Estimates for ideal, clean interfaces

## Cu$_{15}$Si$_4$(100) [I$\bar{4}$3d]/Cr(100) [Im$\bar{3}$m] junction
estimated r²SCAN+rVV10 results
work of separation: 3.14 J/m²

## Be(0001) on VSi-terminated V$_3$Si(001)
estimated r²SCAN+rVV10 results
remark: this method has passed no lab check, and failed one on pairs that react
work of separation: 3.46 J/m²

## film of MnF2(110) [P42/mnm] on K2PtCl6(110) [Fm-3m]
estimated r²SCAN+rVV10 results
work of separation: 0.35 J/m²

## CrB$_4$(001) [Pnnm]/MoO$_2$(100) [P2$_1$/c] junction
estimated r²SCAN+rVV10 results
work of separation: 2.55 J/m²

## LuIr$_2$(100) [Fd$\bar{3}$m]/Mo(111) [Im$\bar{3}$m] junction
estimated r²SCAN+rVV10 results
work of separation: 4.64 J/m²

## Si$_2$CN$_4$(100) [Aea2]/LiNbO$_2$(0001) [P6$_3$/mmc] junction
estimated r²SCAN+rVV10 results
work of separation: 0.76 J/m²

## R-3m AgScO2(11-20) on P42/mnm MgH2(100)
estimated r²SCAN+rVV10 results
work of separation: 1.07 J/m²

## P3121 Te(10-10) on Imma MgB7(011)
estimated r²SCAN+rVV10 results
work of separation: 1.33 J/m²